| Compound | Space group | System | Functional | WF [eV] |
|---|---|---|---|---|
| (11-20)-oriented ZnAg surface | P63/mmc | - | ML-r²SCAN+rVV10 | 4.6 |
| Fe2Si | I4/mcm | (312) surface | ML-r²SCAN+rVV10 | 4.6 |
| (10-10)-oriented Ni8Mn surface | R-3 | - | ML-r2SCAN meta-GGA | 4.6 |
| Pd3Zn | I4/mmm | (100) surface | ML-r2SCAN meta-GGA | 4.8 |